The numbers that follow are not calculations or measurements: all are machine-learned estimates of what the specified method would give. Some random noise has been added.

What does ML-predicted HSE06 give for the pair dissociation energy (energy needed to split the neutral pair into isolated neutral defects) of the W_i defect and F occupying one C site side by side in 3C-SiC? about 3.79 eV.
Question: For interstitial N located at the Ge(001)/YGe boundary (remark: an idealized interface), what is the bulk-to-interface transfer energy (dopant energy at the best interface site minus that in the semiconductor) in ML-predicted r2SCAN? Answer: about -2.3 eV.
Applied to a monovacancy with one Bi substituted in its first shell in Si with Co at an interstitial site attached, ML-predicted HSE06 gives the trapping energy (energy released when the neutral cluster binds one more neutral interstitial) as 3.07 eV.
With exchange and correlation described by ML-predicted HSE06, the pair binding strength (energy by which the neutral pair lies below its separate neutral constituents) for a complex of substitutional Hf on the Ge site and H occupying one Si site at nearest-neighbour separation in SiGe (F-43m) is about 2.3 eV.
System: the N-on-Si substitution at the interface of BaSi on Si(001) (remark: an idealized interface); functional: ML-predicted r2SCAN; segregation energy (minimum dopant energy over interface sites minus its energy within the semiconductor): -2.41 eV.
In this work, the pair binding strength (energy by which the neutral pair lies below its separate neutral constituents) for the Li_i defect as a nearest neighbour of a single Bi atom replacing Se in WSe2 (P63/mmc) at the ML-predicted HSE06 level is about 1.19 eV.
Applied to In(101) on baddeleyite-type ZrO2(111) with 5.4 S atoms per square nanometre between them (remark: not checked against measurements), ML-predicted r2SCAN gives the relaxed separation work as about 0.3 J/m2.
